Estimated by a model fitted to DFT

YPt₂(111) on top of CoSn₂(110) | estimated r2SCAN+rVV10 | work of separation 2.78 J/m²